1. La2IrO6 (space group P212121), (010) facet: ML-r2SCAN ionization energy 4.71 eV
2. a-H33N10Se57 (2.216 g/cc): ML-r²SCAN+rVV10 (remark: a learned potential made the glass) Young's modulus (Y) 30.9 GPa
3. Rh3AlC2 (space group P63/mmc), neutral Rh vacancy, Rh-rich: ML-r2SCAN energy of formation 1.72 eV
4. a-Si0.54Mg0.38Ti0.08O1.62: ML-r2SCAN (remark: a learned potential made the glass) formation energy per atom (ΔE_f) -2.94 eV/atom
5. BeZn3Cd12Se16 (space group P-43m), (110) facet, from the bulk band edges: ML-r²SCAN+rVV10 ionization energy 6.02 eV
6. Sr5P4 (space group Cmce): ML-r2SCAN ε_inf 7.33
7. Y2Ge2O7 (space group C2/m), (010) facet, from the bulk band edges: ML-r2SCAN ionization energy 6.09 eV
8. Li4Ni2SnGeO8 (space group C2/m): ML-G0W0 with spin-orbit coupling predicted bandgap 4.65 eV
9. Pt (space group Fm-3m), dilute Ba solute: ML-r2SCAN enthalpy of dissolution of the solute from its elemental form 1.43 eV
10. YAuMn (space group P63mc): ML-r2SCAN modulus of rigidity (G) 35.3 GPa
11. In0.6875Ga0.3125As0.75P0.25/In0.75Ga0.25P on GaAs(001): ML-HSE06 + SOC (remark: this method failed a lab check) conduction band lineup (second layer measured from the first layer) 0.34 eV
12. La2CrSrP2O2 (space group P-4m2): ML-r2SCAN modulus of rigidity (G) 35.4 GPa
13. SiGe–a-Ga0.6Zr0.4O1.24N0.31 interface: ML-r²SCAN with hybrid band edges (remark: a learned potential made the glass; this method failed a lab check) conduction band discontinuity (insulator relative to the semiconductor) 0.83 eV
14. Sc5GeO5 (space group C2/m), neutral O vacancy, O-rich: ML-r2SCAN energy of formation 6.45 eV
15. GaSb (111)A/rhombohedral InSe (0001) heterointerface: ML-r²SCAN+rVV10 with HSE06 band edges valence band lineup (film measured from the substrate) 1.40 eV
16. CaMg2P2 (space group F222): ML-r2SCAN compression modulus 55 GPa
17. La4AsCl5 (space group C2/m): ML-vdW-DF3-opt2 predicted bandgap 0.00 eV
18. CrAsTe (space group Pca21): ML-r2SCAN average LTC at 300 K excluding isotope scattering, from r2SCAN Boltzmann transport calculations 13.1 W m⁻¹ K⁻¹
19. BaSrCu2P2S8 (space group P-1): ML-r²SCAN and r²SCAN+rVV10 ε_s 10.0
20. a-ZrO2 with a Ga3Au overlayer: ML-r2SCAN (remark: a learned potential made the glass) work of separation W_sep without relaxation 0.88 J m⁻²
21. Ac2CuMnO6 (space group C2/m), Ac and Cu on each other's sites, charge: 0: ML-r²SCAN+U site-exchange energy for two neighboring atoms 3.40 eV
22. Cr4AsP3Rh4 (space group Pnma): ML-r2SCAN predicted bandgap 0.00 eV
23. InP (space group F-43m), Sn substituting for In: an ML model of the study of a defect (r²SCAN+rVV10, against HSE06's band edges) (remark: further charges may be stable) defect formation energy (DFE) with E_F at the center of the band gap, under defect-favoring growth conditions -0.08 eV
24. Ba6Ir3O14 (space group P3): ML-r2SCAN (remark: without LO-TO splitting) highest optical phonon frequency at Γ 753 1/cm